ML-r2SCAN+rVV10 predicts that a (10-13)-oriented AuScTe2 surface in P-3m1, #164 has a work function φ of 4.84 eV.
ML-r2SCAN meta-GGA gives AgMg2RuH7 in P6_3/mmc, #194 an elastic shear modulus of 36.6 GPa.
ML-r2SCAN meta-GGA gives the (001) surface of Ca3Ga4O9 in P-1 a specific surface energy of 1.08 J/m^2.
ML-r2SCAN+rVV10 with HSE06 band edges predicts that the Fm-3m CaF2 (111)/Cmc2_1 SrBi2Ta2O9 (100) heterointerface has a valence band offset (CaF2 relative to SrBi2Ta2O9) of -2.14 eV.
ML-r2SCAN meta-GGA gives HfZrNi2 in Pmc21 a predicted energy gap of 0.00 eV.
ML-r2SCAN meta-GGA gives a (101)-oriented SbSe2 surface in P-1, #2 a specific surface energy of 0.17 J/m^2.
ML-r2SCAN+rVV10 predicts that K2MoSe4 in Pnma, #62 has an electron effective mass of 1.03 m_0.
ML-HSE06 + SOC gives the SiGe (Ge fraction 0.34375)/Ge heterojunction, coherently strained to (110)-oriented AlP (remark: this method failed a lab check) a conduction band offset (Ge relative to Si0.65625Ge0.34375) of 0.06 eV.